Estimates, from a fitted model

For each compound: ML-estimated band-gap energy [electron volts]; ML-estimated volume per atom [Å³]; ML-estimated static permittivity; ML-estimated volume modulus [GPa]; ML-estimated Debye temperature [kelvin]
SbIO | 2.3 25.4 29.6 25.8 157
K2NaInCl6 | 4.5 27.1 7.0 20.2 217
Ag3SBr0.81I0.19 | 1.1 22.3 15.3 44.4 140
BaPd(NO3)4 | 2.7 14.17 5.01 20.6 225
Zn2Al2PbO6 | 3.9 13.45 11.5 95 372
FeMo0.16Si1.84 | 0.36 12.32 43.7 187 726
Cu5.18GaSn0.82O8 | 1.8 11.29 12.0 139 401
CaZrO0.2S2.8 | 2.2 21.1 39.5 77 354
Gd4Ge3S6O6 (space group R-3) | 3.4 18.29 12.8 77 302
K2RuBr6 (space group C2/m) | 1.5 30.6 8.2 15.3 130
Ba0.5Cd0.5TiSe3 | 0.76 25.4 32.1 40.1 205
Nb3Co12Bi2Cl3O27 | 2.0 12.31 14.1 113 374
Ca0.96Sb0.04O | 5.4 14.04 12.8 112 625
Ga4SrTe8Tl2 | 1.1 31.5 17.7 23.1 154
CuInSe3Sr | 1.8 25.2 13.4 44.5 210
CsPSe2 | 2.1 33.7 8.8 13.0 128
I3KMg | 4.5 37.0 7.8 15.8 138
Co2Sc3Ta3O14 | 3.0 11.70 19.2 169 474
Ga0.12Bi1.88Se3 | 0.65 28.1 81 40.2 168
SrZn3Pb4O12 (space group Im-3) | 2.0 12.70 24.3 154 363
Mn2GaNbO6 | 2.6 11.08 21.0 167 494
BiF0.75H2.25 | 2.1 14.64 13.2 20.0 151
Ba3Sr4Au3Br5O9 (space group P63mc) | 2.6 22.0 10.1 47.4 206
Co0.9Nb0.1O | 2.2 10.08 17.3 175 493
Cu2NiWO6 | 2.1 10.83 13.6 136 386
Sb1.98Bi0.02Te3 (space group R-3m) | 0.23 31.9 211 36.3 163
Pb0.8Sn0.2Te0.6Se0.35S0.05 | 0.15 31.0 329 44.1 176
NiCl1.8Br0.2 | 3.2 20.8 5.2 25.4 222
InSb0.98As0.02 | 0.17 34.0 16.9 46.8 207
Ti0.1Ce0.9I4O12 | 2.9 15.35 13.3 35.9 246
Tl2BaSnS4 (space group R3c) | 2.2 28.1 20.6 24.2 158
K2Mo2WO8 | 1.2 14.27 13.4 99 377